Estimated by a model fitted to DFT

ML-HSE06 hybrid DFT run on alpha-quartz SiO₂, Kᵢ–Nb_{Si} pair (remark: shallow levels aren't counted) finished: (-1/0) level relative to the valence band maximum = 7.33 eV
ML-HSE06 hybrid DFT run on monoclinic HfO₂ (P2₁/c), Vac_{Hf}–Y_{Hf} pair finished: Eb for (Y_{Hf}–Vac_{Hf})⁻³ from Y_{Hf}⁻¹ + Vac_{Hf}⁻² (positive = bound) = 0.09 eV
ML-HSE06 hybrid DFT run on Si₂N₂O (Cmc2₁), Cu_{Si}–B_{Si} pair finished: Eb for (B_{Si}–Cu_{Si})⁻⁴ from B_{Si}⁻¹ + Cu_{Si}⁻³ (positive = bound) = -1.53 eV
ML-predicted HSE06 hybrid DFT run on zircon-type HfSiO₄, Hᵢ–Be_{Hf} pair finished: Eb for (Be_{Hf}–Hᵢ)⁻³ from Be_{Hf}⁻² + Hᵢ⁻¹ (positive = bound) = -0.71 eV
estimated HSE06 hybrid DFT run on zinc-blende ZnS (F-43m), Zr on Zn's site next to interstitial Ni finished: Eb for EF at midgap (positive = bound) = 0.19 eV
estimated HSE06 hybrid DFT run on zinc-blende ZnSe (F-43m), As on Zn's site next to Ca on Zn's site finished: Eb for neutral pair from neutral constituents (positive = bound) = 0.24 eV
ML-estimated HSE06 hybrid DFT run on bixbyite In₂O₃, Beᵢ–Re_{In} pair finished: Eb for (Re_{In}–Beᵢ)⁺¹ from Re_{In}⁺¹ + Beᵢ⁺² + 2 e⁻ (positive = bound) = 0.01 eV
ML-predicted r2SCAN meta-GGA run on SiC (P6₃mc), diffusion of interstitial magnesium, 4H, charge state 0 finished: migration barrier = 2.25 eV
ML-estimated HSE06 hybrid DFT run on InP, Fᵢ–Zn_{In} pair finished: Eb for neutral pair from neutral constituents (positive = bound) = 1.03 eV
surrogate HSE06 hybrid DFT run on AlN, Crᵢ–Mn_{Al} pair (remark: shallow levels aren't counted) finished: (-1/0) level relative to the valence band maximum = 4.61 eV
ML-predicted HSE06 hybrid DFT run on sapphire (Al₂O₃), Te_{O}–Sc_{Al} pair (remark: shallow levels aren't counted) finished: (+1/+2) level relative to the valence band maximum = 1.83 eV
surrogate HSE06 hybrid DFT run on monoclinic ZrO₂ (P2₁/c), F_{O}–Ba_{Zr} pair finished: Eb for Fermi level at the host's own trapped hole's level (positive = bound) = 0.26 eV
surrogate HSE06 hybrid DFT run on ordered Hf₀.₅Zr₀.₅O₂ (Pc), N_{O}–As_{O} pair, ordered alloy phase finished: Eb for neutral pair from neutral constituents (positive = bound) = 1.94 eV